Estimates, from a fitted model

ML-estimated band gap [eV]:
LiAl2(OH)6I, 5.58
TlH₃(SeO₃)₂, 4.26
MoS0.55Se1.45, 1.63
Ba₂.₆₇La₀.₃₁Sn₀.₆₉Sb₂.₃₃Se₈ [Pnma], 1.03
NaAg₃(IrO₃)₂, 0.78
Cd₂Sn₂PdO₈, 2.23
Co0.3In0.7AgO2 [R-3m], 2.07
NaMoAsO6, 3.19
CsSn₀.₂Ge₀.₈Br₃, 2.33
LiYZnO₃, 4.42
Ni(OLi)Br, 2.81
CuIn₀.₇₅Tl₀.₂₅SiS₄, 2.35
In₀.₉₈Ga₀.₀₁As₀.₀₂P₀.₉₉, 1.36
Zn₀.₉₈Cu₀.₀₂O, 3.22
WSe₁.₇Te₀.₃, 1.46
BaMn(VO₄)₂, 1.51